Formula & Symmetry & Case & Method & Remark & Result \\
\hline
Ti2C & P-3m1 & - & ML-r2SCAN & - & plasma frequency 3.16 eV \\
TlCl2VO3 & Pna21, No. 33 & - & ML-r2SCAN & - & bulk modulus 18.2 GPa \\
IrLaF6 & R-3, No. 148 & (Ir_La + La_Ir) defect complex, charge: 0 & ML-r2SCAN & - & energy to exchange two nearby atoms 1.65 eV \\
RbNdSe2 & P43212 & - & ML-r2SCAN and r2SCAN+rVV10 & - & static dielectric constant 11.8 \\
film of ScNi2 on Ge(111) & - & - & ML-r2SCAN with HSE06 band edges & this method failed a lab check & electron barrier 0.39 eV \\
BaSrAsCl & P4/nmm, No. 129 & (001) surface plane, from the bulk band edges & ML-r2SCAN & - & ionization energy 3.16 eV \\
film of HfB2 on AlAs(110) & - & - & ML-r2SCAN & - & interface energy 2.01 J/m² \\
t-HfO2(001)/AgSbF6(100) interface & - & - & ML-r2SCAN+rVV10 & this method failed a lab check & work of separation 0.65 J/m² \\
Nb3YO6 & R32, No. 155 & interstitial yttrium (Y_i) & ML-HSE06 & further charges may be stable & transition level above valence band (+1/0) 1.43 eV \\
amorphous Ge29Te51Se20 & - & - & ML-r2SCAN+D3 & a learned potential made the glass & formation energy -0.01 eV/atom \\
NbAc2AsO6 & Pm, No. 6 & - & ML-r2SCAN & - & bulk modulus 89 GPa \\
Ta14InSn4O7 & Fm-3m & (100) surface & ML-r2SCAN & - & work function 4.04 eV \\
Ta3CdMgTl3O14 & R-3m, No. 166 & - & ML-r2SCAN+rVV10 & - & electron effective mass 0.32 electron masses \\
PdCo & R-3m, No. 166 & - & ML-r2SCAN, quasi-harmonic to first order & - & mean linear thermal expansion at 300 K by r2SCAN 14.0 10⁻⁶/K \\
Cmcm Fe3Al2Si4(010) on R-3c Ga2O3(10-11) & - & - & ML-r2SCAN+rVV10 with HSE06 band edges & this method failed a lab check & electron barrier 0.39 eV \\
Cd0.5Mg0.5S0.9375Te0.0625/AlP0.375Sb0.625 interface, strained to InP (001) & - & - & ML-HSE06 with spin–orbit coupling & this method failed a lab check & electron barrier from the first layer into the second 0.45 eV \\